1. amorphous La61Si33Al6 oxide: ML-r2SCAN with HSE06's shift (remark: a learned potential made the glass; this method failed a lab check) refractive index (633 nm) 1.883
2. a-Ta₀.₇₂Mg₀.₁₃Hf₀.₀₉Zr₀.₀₆O₂.₂₃: ML-r2SCAN with HSE06's shift (remark: a learned potential made the glass; this method failed a lab check) refractive index (633 nm) 2.078
3. a-AlSiInBOxNy (Al:Si:In:B = 39:35:13:13, O:N = 70:30): ML-r2SCAN with HSE06's shift (remark: a learned potential made the glass; this method failed a lab check) refractive index (633 nm) 1.796
4. a-Si₀.₇₂Ti₀.₁₅B₀.₁₃O₁.₉₃₅: ML-r2SCAN with HSE06's shift (remark: a learned potential made the glass; this method failed a lab check) refractive index (633 nm) 1.552
5. a-In₀.₉₂P₀.₀₆Zn₀.₀₂O₁.₅₅: ML-r2SCAN with HSE06's shift (remark: a learned potential made the glass; this method failed a lab check) refractive index (633 nm) 2.098
6. a-Ti₀.₆₂Si₀.₂₁Ba₀.₁₇O₁.₈₃: ML-r2SCAN with HSE06's shift (remark: a learned potential made the glass; this method failed a lab check) refractive index (633 nm) 2.038
7. a-Ge₀.₇₆Zn₀.₂₄O₁.₇₆: ML-r2SCAN with HSE06's shift (remark: a learned potential made the glass; this method failed a lab check) refractive index (633 nm) 1.749
8. a-WAlOxNy (W:Al = 64:36, O:N = 46:54): ML-r2SCAN with HSE06's shift (remark: a learned potential made the glass; this method failed a lab check) refractive index (633 nm) 2.351